Formula  Symmetry  Theory  Remark  Estimated VBM–CBM gap [eV]
K5Rb15Ba4H28  Cmcm  ML-HSE06  -  3.46
(NH₄)₂KBr₄·2H₂O  P4₂/mnm, tetragonal  ML-HSE06  -  4.74
Nd₃Dy₂Sb₅Ir₅O₅  P4/m, tetragonal  ML-HSE06  4f levels left out  0.00
AuSr₄AsO₃  P6₃/mmc, hexagonal  ML-HSE06  -  1.45
Ba8Ag2Pt3Au3  P-62c  ML-HSE06  -  0.00
BiCrCl6  C2  an ML model of an optimally tuned hybrid with spin-orbit coupling  -  4.28
MoSnO₄  Ccc2, orthorhombic  ML-HSE06  -  0.80
Pb₂CaBr₆  R3̄m, rhombohedral  ML-HSE06  -  3.69
Au₂Cu₅Zn₂Mn₃  P3̄m1, trigonal  ML-HSE06  -  0.00
ZnGaAsO  Pca21  ML-HSE06+D3  -  0.94
Ir₆Zn₆Mg₃Lu  P1, triclinic  ML-HSE06  -  0.00
Cu2CdP8  P1  ML-HSE06  -  1.32
MoSn₂Li₄O₉  C2/c, monoclinic  ML-GW (G0W0@r2SCAN)  -  4.37
BaLa6Nb6Si3O31  I-4m2  ML-HSE06  -  4.25
Cu₃Cl₃Sn₄Ge₆P₁₂  R3m, rhombohedral  ML-HSE06  -  0.92
WMoSe2O2  Pmma  ML-HSE06+D3  -  1.25
Ac₂SbP  Cmcm, orthorhombic  ML-HSE06  -  0.00
Ca7Mg7ZnCdO16  Pmmm  ML-GW (G0W0@r2SCAN)  -  5.32
La3Y3Sb2O12  P21  ML-HSE06  -  3.32
BaB4O7  Pmn21  ML-HSE06  -  8.92
CsTlCd2AgAuCl8  P212121  ML-HSE06  -  3.73
InBa₂KTe₃  R3m, rhombohedral  ML-HSE06  -  1.92
Mn₁₅Si₈O₃₂  P1, triclinic  ML-HSE06  -  2.07
Cs3ScU2Te6  C2/m  ML-HSE06  -  0.90
HgAgSi₃P₅  C2, monoclinic  ML-HSE06  -  1.35
SnThSbTeI  P4/nmm, tetragonal  ML-HSE06  -  0.00
GaYLaSbO₇  P4₁22, tetragonal  ML-HSE06  -  4.65
Al₄Ac₂O₉  Pbam, orthorhombic  ML-DD-r2SCANH with spin-orbit coupling  -  6.84
SnSeTe  P21/c  an ML model of an optimally tuned hybrid with spin-orbit coupling  -  1.66
NaRb₂H  R3̄m, rhombohedral  ML-HSE06  -  0.00
Ag₄GeS₄  Cc, monoclinic  ML-HSE06  -  1.56
MnSr2BrF5  P4/nmm  ML-HSE06  -  5.13